| formula | space group | theory | remark | max. atomic-sphere spin moment m_s [Bohr magnetons] |
|---|---|---|---|---|
| Ca₄MgFe₁₆B₁₆Au₃ | #59 | ML-r2SCAN | - | 2.1 |
| BaCo₂(AsO₄)₂ | #14 | ML-r²SCAN+U | - | 2.6 |
| Dy₅Ta₁₆Al₂₄Co₁₀ | #115 | ML-r2SCAN | 4f moments left out | 0.8 |
| MnRh₈Ni₂ | #119 | ML-r2SCAN | - | 3.7 |
| BaRu(GaO₃)₂ | #148 | ML-r2SCAN | - | 1.1 |
| PbNi(MoO₃)₂ | #7 | ML-r²SCAN+U | - | 1.7 |
| TaAlZn2MoWC2 | C2/m | ML-r2SCAN | - | 0.3 |
| Mo₂Cr₂O₅N | #123 | ML-r²SCAN+U | - | 2.5 |
| Ba₂MnO₄ | #139 | ML-r²SCAN+U | - | 2.7 |
| MnSe₅ | #10 | ML-r²SCAN+rVV10 | - | 3.3 |
| Y10CoAl3 | P63/mmc | ML-r2SCAN | - | 0.6 |
| Sr₅MnBiS₄O₄ | #164 | ML-r2SCAN | - | 3.6 |
| Sr₃U₃NpN₈ | #166 | ML-r2SCAN | - | 2.5 |
| LaCu₄Sn₆ | #121 | ML-r2SCAN | - | 0.3 |
| Sr₃Li₂Fe₂O₅Se₂ | #115 | ML-r2SCAN | - | 3.5 |
| Co₃V(PO₄)₄ | #6 | ML-r²SCAN+U | - | 3.1 |
| Co₂NiIn | #225 | ML-r2SCAN | - | 1.9 |
| Ba₂CoSnO₆ | #12 | ML-r²SCAN+U | - | 3.0 |
| MnCo₂P₂ | #51 | ML-r2SCAN | - | 3.1 |
| Ti₇Ni₆ | #166 | ML-r2SCAN | - | 0.5 |
| FeZrNbO6 | P42nm | ML-r²SCAN+U | - | 4.1 |
| Pb₁₂MgFe₆ | #204 | ML-r2SCAN | - | 2.9 |
| PuH2CP2O6 | C2/m | ML-r²SCAN+U | - | 3.9 |
| BaMnRu₆ | #123 | ML-r2SCAN | - | 3.5 |
| C₁₅H₁₃F₂MnN₃ | #2 | ML-r²SCAN+rVV10 | - | 4.2 |
| Nb₃Mo₄ | #70 | ML-r2SCAN | - | 0.5 |
| VNi₃Zn₂ | #123 | ML-r2SCAN | - | 0.8 |
| NpNiZn | #62 | ML-r2SCAN | - | 3.5 |
| Li₃MnAl₃Ni₇O₁₅ | #1 | ML-r²SCAN+U | - | 2.7 |
| Ni₂O(SeO₄) | #141 | ML-r²SCAN+U | - | 1.7 |
| SrPbNi(PO₄)₂ | #2 | ML-r²SCAN+U | - | 1.7 |
| CoRh₅Ir₄ | #123 | ML-r2SCAN | - | 2.2 |